ML estimates

ML-r²SCAN run on PtCu6Au (P6/mmm, #191) finished: resistivity times mean free path = 12 ×10⁻¹⁶ Ω m²
ML-r²SCAN run on SrAl2Ga (Cmcm, #63) finished: resistivity times mean free path = 22 ×10⁻¹⁶ Ω m²
ML-r²SCAN run on Te5Sn2Ga (I4/mcm, #140) finished: resistivity times mean free path = 49 ×10⁻¹⁶ Ω m²
ML-r²SCAN run on Pd12Pt5Au (C2/m) finished: resistivity times mean free path = 8 ×10⁻¹⁶ Ω m²
ML-r²SCAN run on Ti3Pd4Zn2 (C2/m) finished: resistivity times mean free path = 24 ×10⁻¹⁶ Ω m²
ML-r²SCAN run on SrRhCu2 (R-3m, #166) finished: resistivity times mean free path = 16 ×10⁻¹⁶ Ω m²
ML-r²SCAN run on OGa3In4 (P4/mmm) finished: resistivity times mean free path = 11 ×10⁻¹⁶ Ω m²
ML-r²SCAN run on Zr2ZnNi5Sb3 (F-43m, #216) finished: resistivity times mean free path = 24 ×10⁻¹⁶ Ω m²
ML-r²SCAN run on YZrTi2 (Fm-3m, #225) finished: resistivity times mean free path = 16 ×10⁻¹⁶ Ω m²
ML-r2SCAN+rVV10 run on Ge2SeS3 (R-3m, #166) finished: resistivity times mean free path = 139 ×10⁻¹⁶ Ω m²
ML-r²SCAN run on Pt3Ga7 (Im-3m, #229) finished: resistivity times mean free path = 20 ×10⁻¹⁶ Ω m²
ML-r²SCAN run on Sr2ScRh5As2 (Pm, #6) finished: resistivity times mean free path = 23 ×10⁻¹⁶ Ω m²
ML-r²SCAN run on TbBe2Ga2 (I4/mmm, #139) finished: resistivity times mean free path = 15 ×10⁻¹⁶ Ω m²
ML-r²SCAN run on Ni5GaGe (P4/mmm, #123) finished: resistivity times mean free path = 12 ×10⁻¹⁶ Ω m²
ML-r²SCAN run on Y4Ni3Cu (P4/mmm, #123) finished: resistivity times mean free path = 10 ×10⁻¹⁶ Ω m²
ML-r²SCAN run on Ga3GeAu20 (P-1, #2) finished: resistivity times mean free path = 16 ×10⁻¹⁶ Ω m²
ML-r²SCAN run on Ta2Nb9V4Sn2BiIr18 (P4/mmm, #123) finished: resistivity times mean free path = 14 ×10⁻¹⁶ Ω m²
ML-r²SCAN run on PoSi3 (Pm-3m, #221) finished: resistivity times mean free path = 20 ×10⁻¹⁶ Ω m²
ML-r²SCAN run on Ti6ZnC (R-3, #148) finished: resistivity times mean free path = 23 ×10⁻¹⁶ Ω m²
ML-r2SCAN+rVV10 run on ReHg7P16 (Amm2, #38) finished: resistivity times mean free path = 75 ×10⁻¹⁶ Ω m²
ML-r²SCAN run on NiBS (P21/c, #14) finished: resistivity times mean free path = 179 ×10⁻¹⁶ Ω m²
ML-r²SCAN run on SrY4Pt5 (P4/mmm) finished: resistivity times mean free path = 13 ×10⁻¹⁶ Ω m²
ML-r²SCAN run on ScCo4Au (F-43m, #216) finished: resistivity times mean free path = 12 ×10⁻¹⁶ Ω m²
ML-r²SCAN run on Hf2RuPt2CuAl2 (P-4m2, #115) finished: resistivity times mean free path = 18 ×10⁻¹⁶ Ω m²